Surrogate-model predictions for real and hypothetical materials (not simulated directly)

Calculations on triclinic Gd₄I₅ (space group P1) with ML-r2SCAN+rVV10 yield an estimated band gap of 0.36 eV.
Calculations on orthorhombic BiGaGeAu₂ (space group Imm2) with ML-r2SCAN+rVV10 yield an estimated band gap of 0.00 eV.
With ML-r2SCANh, we obtain for tetragonal InGa₇SbAs₇ (space group P-4) an estimated band gap of 1.04 eV.
With ML-r²SCAN, we obtain for Zn2MoO5 (space group C2/c) an estimated band gap of 2.21 eV.
With ML-r²SCAN, we obtain for monoclinic Ta₂InCuGeSe₇ (space group C2/m) an estimated band gap of 0.00 eV.
Calculations on orthorhombic Nb₆Cu₆Ge₃C (space group Pmna) with ML-r²SCAN yield an estimated band gap of 0.00 eV.
Calculations on AlGe2O4 (space group Pmn21) with ML-r²SCAN yield an estimated band gap of 2.35 eV.
Calculations on GeLaLiSe3 (space group Cmcm) with ML-r2SCAN+rVV10 yield an estimated band gap of 1.24 eV.
Calculations on orthorhombic Na₂PtTe₂ (space group Cmc2₁) with ML-r²SCAN yield an estimated band gap of 0.97 eV.
Calculations on hexagonal Zr₁₈AlFe₃As₆Ru₃ (space group P-62m) with ML-r²SCAN yield an estimated band gap of 0.00 eV.
Calculations on cubic Cs₈PdI₆ (space group Pm-3m) with ML-r2SCAN+rVV10 yield an estimated band gap of 0.91 eV.
Calculations on orthorhombic AgMnO₄ (space group Cmcm) with ML-r²SCAN yield an estimated band gap of 0.61 eV.
With ML-r2SCANh, we obtain for rhombohedral Hf₃Zn₂Sn₃O₁₆ (space group R3) an estimated band gap of 2.04 eV.
With ML-r²SCAN, we obtain for Li2NpSnS4 (space group P2/m) an estimated band gap of 0.35 eV.
Calculations on hexagonal GdMgGa (space group P-62m) with ML-r²SCAN yield an estimated band gap of 0.00 eV.
Calculations on monoclinic Y₂PtSn₆ (space group C2/m) with ML-r²SCAN yield an estimated band gap of 0.00 eV.